Values estimated by a neural network (not calculations):

- C4AF in No. 11: ML-r²SCAN+U shifted to the HSE06 gap limiting efficiency of a 0.5-micrometre-thick solar cell based on the direct absorption spectrum 0.3 %
- K2RbNa6As2P in No. 2: ML-r²SCAN+rVV10 shifted to the HSE06 gap limiting efficiency of a 0.5-micrometre-thick solar cell based on the direct absorption spectrum 27.2 %
- CsBC3BrF9 in No. 198: ML-r²SCAN shifted to the HSE06 gap limiting efficiency of a 0.5-micrometre-thick solar cell based on the direct absorption spectrum 0.1 %
- Li2PdF5 in No. 63: ML-r²SCAN shifted to the HSE06 gap limiting efficiency of a 0.5-micrometre-thick solar cell based on the direct absorption spectrum 4.9 %
- Sr2AlGeP in No. 11: ML-r²SCAN+rVV10 shifted to the HSE06 gap limiting efficiency of a 0.5-micrometre-thick solar cell based on the direct absorption spectrum 13.9 %
- K4Fe3CoCl16 in P21: ML-r²SCAN+U+rVV10 shifted to the HSE06 gap limiting efficiency of a 0.5-micrometre-thick solar cell based on the direct absorption spectrum 12.4 %
- ScInTeS in No. 160: ML-r²SCAN+rVV10 shifted to the HSE06 gap limiting efficiency of a 0.5-micrometre-thick solar cell based on the direct absorption spectrum 3.4 %
- TlBa2AmO6 in No. 225: ML-r²SCAN shifted to the HSE06 gap+SOC limiting efficiency of a 0.5-micrometre-thick solar cell based on the direct absorption spectrum 12.5 %
- NaAl3As2Se2 in No. 115: ML-r²SCAN shifted to the HSE06 gap limiting efficiency of a 0.5-micrometre-thick solar cell based on the direct absorption spectrum 6.6 %
- Y2OsH6 in Fm-3m: ML-r²SCAN shifted to the HSE06 gap limiting efficiency of a 0.5-micrometre-thick solar cell based on the direct absorption spectrum 9.8 %
- Ca3In2Te2Se2S2 in No. 4: ML-r²SCAN+rVV10 shifted to the HSE06 gap limiting efficiency of a 0.5-micrometre-thick solar cell based on the direct absorption spectrum 10.4 %
- Ca4SnPbO8 in No. 218: ML-r²SCAN shifted to the HSE06 gap limiting efficiency of a 0.5-micrometre-thick solar cell based on the direct absorption spectrum 0.9 %
- Ba2CaTe3 in No. 71: ML-r²SCAN shifted to the HSE06 gap+SOC limiting efficiency of a 0.5-micrometre-thick solar cell based on the direct absorption spectrum 9.2 %
- K2MgI2F2 in No. 139: ML-r²SCAN+rVV10 shifted to the HSE06 gap limiting efficiency of a 0.5-micrometre-thick solar cell based on the direct absorption spectrum 0.0 %
- Cu2MnSnSeS3 in No. 8: ML-r²SCAN shifted to the HSE06 gap limiting efficiency of a 0.5-micrometre-thick solar cell based on the direct absorption spectrum 32.6 %
- SrRh2O4 in No. 11: ML-r²SCAN shifted to the HSE06 gap limiting efficiency of a 0.5-micrometre-thick solar cell based on the direct absorption spectrum 3.7 %
- C15H18Br3ClO3 in No. 5: ML-r²SCAN+rVV10 shifted to the HSE06 gap limiting efficiency of a 0.5-micrometre-thick solar cell based on the direct absorption spectrum 0.0 %
- CdRuCl6 in No. 162: ML-r²SCAN+rVV10 shifted to the HSE06 gap limiting efficiency of a 0.5-micrometre-thick solar cell based on the direct absorption spectrum 18.3 %
- MgCaMnCrO6 in Pma2: ML-r²SCAN+U shifted to the HSE06 gap limiting efficiency of a 0.5-micrometre-thick solar cell based on the direct absorption spectrum 21.2 %
- NaMgRhH6 in No. 163: ML-r²SCAN shifted to the HSE06 gap limiting efficiency of a 0.5-micrometre-thick solar cell based on the direct absorption spectrum 0.0 %
- Ga10O14S in No. 12: ML-r²SCAN shifted to the HSE06 gap limiting efficiency of a 0.5-micrometre-thick solar cell based on the direct absorption spectrum 1.1 %
- Y3In3ZrO8 in No. 166: ML-r²SCAN+rVV10 shifted to the HSE06 gap limiting efficiency of a 0.5-micrometre-thick solar cell based on the direct absorption spectrum 12.7 %
- Nb6VCrAs12O48 in No. 14: ML-r²SCAN shifted to the HSE06 gap limiting efficiency of a 0.5-micrometre-thick solar cell based on the direct absorption spectrum 0.8 %
- P16H21ClNRu in No. 2: ML-r²SCAN+rVV10 shifted to the HSE06 gap limiting efficiency of a 0.5-micrometre-thick solar cell based on the direct absorption spectrum 4.9 %